Machine-learning estimates, not calculations

ML-predicted HSE06 run on monoclinic HfO2, Ca-on-Hf substitution with an extra N atom between lattice sites as its nearest neighbour finished: reaction energy gain for Ca_Hf(-2) + N_i(-3) → Ca_Hf–N_i(-5) = -0.92 eV
surrogate HSE06 run on wurtzite AlN, Sn on Al's site next to interstitial H finished: binding energy (positive if they attract) (between neutral defects) = 3.39 eV